Estimated by a model fitted to DFT

Pnma Co2Si(001) on P42/mnm MgF2(101)
functional: surrogate r2SCAN+rVV10
remark: this method failed a lab check: work of separation
W_sep: 0.7 J/m^2